Machine-learning estimates for materials that may not exist (not first-principles results)

compound	symmetry	method	phonon contribution to the Helmholtz free energy (T = 1000 K) [meV/atom]
GeSb2	No. 62	ML-r²SCAN+rVV10	-480
C8H24Cl4O2Ba	No. 36	ML-r²SCAN+rVV10	27
CaZrS3Br6Cl6	P-1	ML-r2SCAN	-448
Au2Se4Zn	No. 227	ML-r²SCAN+rVV10	-466